compound, theory, remark, ΦBn [eV]
iridium(110)/single-layer zirconium diselenide contact, ML-r²SCAN+rVV10 with HSE06 band edges, this method failed a lab check, 0.5